# A fitted model's guesses for possibly hypothetical materials

largely disordered Lu on amorphous ZrO2 with 2 O/nm² between them by ML-r2SCAN meta-GGA (remark: a learned potential made the glass) => unrelaxed work of separation 5.53 J/m²
amorphous SiO2–Pt3Rh interface by ML-r2SCAN meta-GGA (remark: a learned potential made the glass) => unrelaxed work of separation 0.46 J/m²
amorphous ZrO2–Mn3Ir interface by ML-r2SCAN meta-GGA (remark: a learned potential made the glass) => unrelaxed work of separation 2.65 J/m²
amorphous SiO2–crystalline AlW interface by ML-r2SCAN meta-GGA (remark: a learned potential made the glass) => unrelaxed work of separation 1.38 J/m²
amorphous SiO2–Ba3Ti interface by ML-r2SCAN meta-GGA (remark: a learned potential made the glass) => unrelaxed work of separation 3.00 J/m²
amorphous SiO2–Os3Y interface by ML-r2SCAN meta-GGA (remark: a learned potential made the glass) => unrelaxed work of separation 1.86 J/m²
amorphous ZrO2–crystalline ZrAlN2 interface, with 7 O/nm² at the interface by ML-r2SCAN meta-GGA (remark: a learned potential made the glass) => unrelaxed work of separation 5.17 J/m²
amorphous Al2O3–crystalline Zr3TaC4 interface by ML-r2SCAN meta-GGA (remark: a learned potential made the glass) => unrelaxed work of separation 1.37 J/m²
crystalline ScZrN2 on amorphous HfO2 by ML-r2SCAN meta-GGA (remark: a learned potential made the glass) => unrelaxed work of separation 2.14 J/m²
amorphous SiO2–Mg3Ag interface by ML-r2SCAN meta-GGA (remark: a learned potential made the glass) => unrelaxed work of separation 1.10 J/m²
amorphous ZrO2–largely disordered CaOs interface by ML-r2SCAN meta-GGA (remark: a learned potential made the glass) => unrelaxed work of separation 4.12 J/m²
crystalline Hf3Nb on amorphous HfSiO4 with 2 O/nm² between them by ML-r2SCAN meta-GGA (remark: a learned potential made the glass) => unrelaxed work of separation 2.65 J/m²
amorphous HfSiO4–TiW interface by ML-r2SCAN meta-GGA (remark: a learned potential made the glass) => unrelaxed work of separation 2.73 J/m²
crystalline Os on amorphous HfSiO4 by ML-r2SCAN meta-GGA (remark: a learned potential made the glass) => unrelaxed work of separation 0.84 J/m²
HfBe on amorphous Al2O3 by ML-r2SCAN meta-GGA (remark: a learned potential made the glass) => unrelaxed work of separation 3.62 J/m²
amorphous HfSiO4–TiNi interface by ML-r2SCAN meta-GGA (remark: a learned potential made the glass) => unrelaxed work of separation 2.34 J/m²
Zn3Au on amorphous SiO2 by ML-r2SCAN meta-GGA (remark: a learned potential made the glass) => unrelaxed work of separation 0.17 J/m²
amorphous Al2O3–Ir3Pt interface by ML-r2SCAN meta-GGA (remark: a learned potential made the glass) => unrelaxed work of separation 1.34 J/m²
amorphous ZrO2–HfRh interface by ML-r2SCAN meta-GGA (remark: a learned potential made the glass) => unrelaxed work of separation 3.61 J/m²
amorphous HfO2–crystalline Ta3HfN4 interface, with 2 O/nm² at the interface by ML-r2SCAN meta-GGA (remark: a learned potential made the glass) => unrelaxed work of separation 2.30 J/m²
amorphous Al2O3–crystalline Hf3ScN4 interface, with 7 O/nm² at the interface by ML-r2SCAN meta-GGA (remark: a learned potential made the glass) => unrelaxed work of separation 4.58 J/m²
amorphous ZrO2–Ru3Co interface by ML-r2SCAN meta-GGA (remark: a learned potential made the glass) => unrelaxed work of separation 2.07 J/m²
Hf3Cu on amorphous HfO2 by ML-r2SCAN meta-GGA (remark: a learned potential made the glass) => unrelaxed work of separation 3.70 J/m²
amorphous HfO2–CrMn interface, with 7 O/nm² at the interface by ML-r2SCAN meta-GGA (remark: a learned potential made the glass) => unrelaxed work of separation 2.86 J/m²